{"compound": "InSiS3", "space_group": "I4/m", "method": "ML-r2SCAN+rVV10", "remark": "without LO-TO splitting", "highest zone-center phonon [cm-1]": 592}